These calculated values have been blurred a little, so none is exact

formula, space group, system, theory, remark, result
monoclinic HfO2, P2_1/c, N–Ti complex (N_O–Ti_Hf), approximate HSE06, the host may rearrange around N_O–Ti_Hf(+5); N_O(+5) may not be converged, E_bind for (N_O-Ti_Hf)⁵⁺ formed from N_O⁵⁺ + Ti_Hf⁰ (energy released on pairing) 0.94 eV
wurtzite AlN, P63mc, B on Al's site next to Y on Al's site, approximate HSE06, -, E_bind for neutral pair from neutral constituents (energy released on pairing) 0.92 eV
4H-SiC, -, Ti–N complex (Ti_Si–N_i), approximate HSE06, Ti_Si–N_i can rearrange into a lower defect, (-/0) defect level below the bottom of the conduction band 2.06 eV